Rough figures, taken from calculations and perturbed at random

Crystal; System; Theory; Complex binding energy (positive = bound) for neutral pair from neutral constituents [eV]
gallium(III) nitride; V_Ga-F_N pair; approximate HSE06; 5.55